Estimated by a model fitted to DFT

Crystal  Symmetry  Case  Method  Remark  Result
wurtzite GaN  -  substitutional C on the N sublattice next to a F_i interstitial  ML-predicted HSE06  shallow levels aren't counted  CBM-referenced depth of ε(+4/+2) 2.84 eV
zinc-blende AlAs  F-43m  single Ba atom replacing Al in the first coordination shell of Sn substituting for Al  surrogate HSE06  shallow levels aren't counted  charge transition level (+2/+1) below the conduction band minimum 1.87 eV
diamond  -  nearest-neighbor pair of O in place of one C atom and N substituting for C  ML-estimated HSE06  shallow levels aren't counted  E_C − ε(+1/0) 3.09 eV
zinc-blende GaAs  -  single K atom replacing Ga as a nearest neighbour of Sn substituting for Ga  ML-estimated HSE06  shallow levels aren't counted  transition level below conduction band (0/-1) 1.01 eV
baddeleyite (ZrO2)  -  substitutional W on the Zr site adjacent to C occupying one Zr site  ML-estimated HSE06  shallow levels aren't counted  transition level below conduction band (+4/+3) 5.1 eV
anatase (TiO2)  -  B-on-Ti substitution with a single Mo atom replacing Ti as its nearest neighbour  estimated HSE06  shallow levels aren't counted  E_C − ε(+3/+2) 3.11 eV
crystalline InGaZnO4, with Ga and Zn ordered in rows  -  Al at a Ga site paired with Mg in place of one Ga atom  surrogate HSE06  shallow levels aren't counted  +1/0 level below the conduction band minimum 2.91 eV
Hf0.5Zr0.5O2 in hafnia's polar orthorhombic form, with Hf and Zr in alternate (001) planes  -  Li on Zr's site next to Si on Hf's site  estimated HSE06  shallow levels aren't counted  ε(0/-1) measured down from the conduction band edge 4.36 eV
cuprite Cu2O  -  Zr_Cu-Co_i pair  estimated HSE06  shallow levels aren't counted  ε(+2/+1) measured down from the conduction band edge 1.25 eV
zinc-blende ZnS  F-43m  nearest-neighbor pair of a carbon interstitial and substitutional oxygen on the sulfur sublattice  ML-HSE06  shallow levels aren't counted  +2/+1 level below the conduction band minimum 2.31 eV
bixbyite In2O3  -  nearest-neighbour configuration of the Zn-on-In substitution and the Ni interstitial  surrogate HSE06  shallow levels aren't counted  energy of the +2/+1 transition below the conduction band bottom 2.54 eV